Estimated by a model fitted to DFT

- W₅Si₃(110) (I4/mcm)/Ag(100) (Fm3̄m) stack: ML-predicted r2SCAN+rVV10 work of separation per unit area 2.66 J m⁻²
- Cu₂ZnSiTe₄(110) (I4̄2m)/PtAs₂(110) (Pa3̄) stack: ML-predicted r2SCAN+rVV10 work of separation per unit area 0.96 J m⁻²
- Pnma IrSi(101) on R-3c NaNO3(0001): ML-predicted r2SCAN+rVV10 (remark: this method failed a lab check: work of separation) work of separation per unit area 1.57 J m⁻²
- V₃Sn(110) (Pm3̄n)/V₂C(010) (Pbcn) stack: ML-predicted r2SCAN+rVV10 work of separation per unit area 6.14 J m⁻²
- B-terminated AlB₂(0001) covered by Co(0001): ML-predicted r2SCAN+rVV10 (remark: this method has passed no lab check, and failed one on pairs that react) interface separation energy 4.15 J m⁻²
- YPd₃(100) (Pm3̄m)/TlF(100) (Pbcm) stack: ML-predicted r2SCAN+rVV10 (remark: this method failed a lab check: work of separation) work of separation per unit area 1.09 J m⁻²
- Ge₄As₂Te₇(0001) (R3̄m)/MgI₂(0001) (P3̄m1) stack: ML-predicted r2SCAN+rVV10 work of separation per unit area 0.23 J m⁻²
- TiSi₂(010) (Fddd)/FeAl₃Si₂(110) (Pbcn) stack: ML-predicted r2SCAN+rVV10 work of separation per unit area 2.67 J m⁻²
- BiOBr(001) (P4/nmm)/Sr₂NBr(101̄1) (R3̄m) stack: ML-predicted r2SCAN+rVV10 work of separation per unit area 0.42 J m⁻²
- Ni₃Se₂(011̄2) (R32)/CuInS₂(101) (I4̄2d) stack: ML-predicted r2SCAN+rVV10 (remark: this method failed a lab check: work of separation) work of separation per unit area 0.73 J m⁻²
- CaAg(010) (Cmcm)/LaH₂(111) (Fm3̄m) stack: ML-predicted r2SCAN+rVV10 work of separation per unit area 0.79 J m⁻²
- P63/mmc Ta2GaC(0001) on C2/c ZnSiO3(100): ML-predicted r2SCAN+rVV10 (remark: this method failed a lab check: work of separation) work of separation per unit area 2.52 J m⁻²